Surrogate-model predictions

hexagonal YCu$_5$(0001)/tetragonal CdZnTe$_2$(100) [zincblende (110)] junction by ML-r2SCAN+rVV10 (remark: this method failed a lab check: work of separation) -> separation work 1.47 J/m^2
hexagonal MnTe(10$\bar{1}$0)/cubic K$_2$PdCl$_6$(111) junction by ML-r2SCAN+rVV10 -> separation work 0.27 J/m^2
Fddd TiSi2(111) on Pmmn CrSBr(001) by ML-r2SCAN+rVV10 (remark: this method failed a lab check: work of separation) -> separation work 0.27 J/m^2
cubic SnF$_3$(110)/cubic HfPdSn(110) junction by ML-r2SCAN+rVV10 -> separation work 2.22 J/m^2
tetragonal ZrO$_2$(101)/trigonal BaMg$_2$P$_2$(0001) junction by ML-r2SCAN+rVV10 -> separation work 1.19 J/m^2
Fm-3m Pt(110) on Fddd TiSi2(111) by ML-r2SCAN+rVV10 -> separation work 4.97 J/m^2
Fm-3m Cu(100) on Fd-3m ScNi2(110) by ML-r2SCAN+rVV10 -> separation work 3.77 J/m^2
cubic SrPd$_2$(111)/trigonal CaMg$_2$N$_2$(0001) junction by ML-r2SCAN+rVV10 (remark: this method failed a lab check: work of separation) -> separation work 1.13 J/m^2
hexagonal Hf$_5$Si$_3$(10$\bar{1}$0)/tetragonal RuO$_2$(100) junction by ML-r2SCAN+rVV10 -> separation work 5.61 J/m^2
cubic TbZn(111)/hexagonal AuSn(10$\bar{1}$0) junction by ML-r2SCAN+rVV10 -> separation work 2.57 J/m^2
cubic Cu(100)/cubic PbTe(100) junction by ML-r2SCAN+rVV10 (remark: this method failed a lab check: work of separation) -> separation work 1.4 J/m^2
TiSi$_2$(001) [Cmcm]/orthorhombic CrB$_4$(100) junction by ML-r2SCAN+rVV10 -> separation work 3.91 J/m^2